Rough figures, taken from calculations and perturbed at random

Within approximate HSE06, Y on the Hf sublattice paired with a single Sr atom replacing Hf at nearest-neighbour distance in polar orthorhombic HfO2 (remark: the host may rearrange around Sr_Hf–Y_Hf(+2); the host may rearrange around Sr_Hf(+2)) is found to have a complex binding energy, Sr_Hf(+2) + Y_Hf(0) → Sr_Hf–Y_Hf(+2) of 0.11 eV.
The Si-on-Al substitution with Ca substituting for Al as its nearest neighbour in α-Al2O3 was studied in approximate HSE06 (remark: some electrons of Ca_Al–Si_Al(-4) may be the host's own; the host may rearrange around Ca_Al–Si_Al(-4); some electrons of Si_Al(-3) may be the host's own), where its binding energy (positive if they attract) (Ca_Al(-1) + Si_Al(-3) → Ca_Al–Si_Al(-4)) equals -0.63 eV.
Be on Ga's site next to a vacancy of N in wurtzite GaN was studied in approximate HSE06, where its binding energy (positive if they attract) (Be_Ga(-1) + v_N(+3) → Be_Ga–v_N(+2)) equals 2.27 eV.
One Ga atom in place of a host Si atom and Mg on the Si sublattice side by side in 4H-SiC was studied in approximate HSE06, where its binding energy of the -2 complex equals -0.13 eV.